Predictions of a model fitted to DFT for materials that may not exist

When the Ag(100)/La2Zr2O7(110) interface is calculated with ML-r2SCAN+rVV10 with HSE06 band edges (remark: this method failed a lab check), the n-type SBH is 2.14 eV.
We ran ML-r2SCAN+rVV10 on ordered CuGa0.5Al0.5Si2 [#5] (remark: without LO-TO splitting) and found that its maximum zone-center phonon frequency (no LO-TO splitting) is 429 1/cm.